Machine-learning estimates, not calculations

* P42/mnm MoO2(100) on P63/mmc MoTe2(0001): surrogate r²SCAN+rVV10 (remark: this method failed a lab check: work of separation) work of separation 0.29 J/m²
* tetragonal PbTiO3(100) on a ZnSb(100) substrate: surrogate r²SCAN+rVV10 work of separation 0.41 J/m²
* PdGe(101) on a Cu2CdSiTe4(001) substrate: surrogate r²SCAN+rVV10 (remark: this method failed a lab check: work of separation) work of separation 1.01 J/m²
* BaNbO3(111) on a SrSn(001) substrate: surrogate r²SCAN+rVV10 work of separation 1.35 J/m²
* Mg(10-10) on a CuBSe2(101) substrate: surrogate r²SCAN+rVV10 (remark: this method failed a lab check: work of separation) work of separation 1.15 J/m²
* SnO2(110) on a Na2HgO2(001) substrate: surrogate r²SCAN+rVV10 work of separation 0.61 J/m²
* Ti(0001) on MoB(112) (α-MoB structure): surrogate r²SCAN+rVV10 (remark: this method has passed no lab check, and failed one on pairs that react) work of separation 5.15 J/m²
* Ce(001) coating on TaN-terminated ε-TaN-structured TaN(0001): surrogate r²SCAN+rVV10 (remark: this method has passed no lab check, and failed one on pairs that react) work of separation 4.04 J/m²
* Ni3Sn4(100) on a BaH2(100) substrate: surrogate r²SCAN+rVV10 (remark: this method failed a lab check: work of separation) work of separation 1.76 J/m²
* Ag(110) on an Al(111) substrate: surrogate r²SCAN+rVV10 work of separation 1.86 J/m²
* Re(10-10) on a KPrTe2(10-14) substrate: surrogate r²SCAN+rVV10 (remark: this method failed a lab check: work of separation) work of separation 1.65 J/m²
* La(001) coating on Si-terminated W5Si3(110): surrogate r²SCAN+rVV10 (remark: this method has passed no lab check, and failed one on pairs that react) work of separation 2.71 J/m²
* Pm-3m TbMg(100) on C2/m NbTe2(20-1): surrogate r²SCAN+rVV10 work of separation 2.2 J/m²
* NbP(101) on a HfSiO4(100) substrate: surrogate r²SCAN+rVV10 (remark: this method failed a lab check: work of separation) work of separation 1.42 J/m²
* Cu2CdSiS4(010) on an AlN(10-10) substrate: surrogate r²SCAN+rVV10 work of separation 0.79 J/m²
* tetragonal YSi2(103) on a ScAs(100) substrate: surrogate r²SCAN+rVV10 work of separation 0.94 J/m²
* BiInO3(010) on a MgAl2O4(110) substrate: surrogate r²SCAN+rVV10 work of separation 2.31 J/m²
* SrHg(111) on a MgO2H2(0001) substrate: surrogate r²SCAN+rVV10 (remark: this method failed a lab check: work of separation) work of separation 0.77 J/m²
* Ag2O(100) on a PrOBr(001) substrate: surrogate r²SCAN+rVV10 work of separation 0.57 J/m²
* Pd(111) on an In(101) substrate: surrogate r²SCAN+rVV10 work of separation 3.24 J/m²
* Ti5Te4(110) on a Bi2Te2Se(0001) substrate: surrogate r²SCAN+rVV10 (remark: this method failed a lab check: work of separation) work of separation 0.37 J/m²
* Cmcm FeAl6(001) on Pm-3m VTc(111): surrogate r²SCAN+rVV10 work of separation 4.69 J/m²
* BaSnO3(110) on a BaSrTi2O6(100) [perovskite (110)] substrate: surrogate r²SCAN+rVV10 work of separation 3.15 J/m²
* HfSiS(001) on an InP(110) substrate: surrogate r²SCAN+rVV10 (remark: this method failed a lab check: work of separation) work of separation 0.31 J/m²
* Fm-3m ScSb(100) on I41/amd BaCu2O2(101): surrogate r²SCAN+rVV10 (remark: this method failed a lab check: work of separation) work of separation 0.7 J/m²
* Cu(111) coating on Ni2B(112): surrogate r²SCAN+rVV10 (remark: this method has passed no lab check, and failed one on pairs that react) work of separation 3.56 J/m²
* AgGaTe2(101) on a cubic ZrO2(111) substrate: surrogate r²SCAN+rVV10 work of separation 0.37 J/m²
* TaIr3(100) on a Cu2ZnSnS4(100) substrate: surrogate r²SCAN+rVV10 (remark: this method failed a lab check: work of separation) work of separation 3.04 J/m²
* I-43d Cu15Si4(110) on P213 PtAl(110): surrogate r²SCAN+rVV10 work of separation 3.29 J/m²
* Os(0001) coating on ZnF2(110): surrogate r²SCAN+rVV10 (remark: this method failed a lab check: a work of adhesion's change between two substrates) work of separation 0.82 J/m²
* Na(100) on a RbYS2(0001) substrate: surrogate r²SCAN+rVV10 (remark: this method failed a lab check: work of separation) work of separation 0.49 J/m²
* InS(010) on a SnS(100) substrate: surrogate r²SCAN+rVV10 work of separation 0.43 J/m²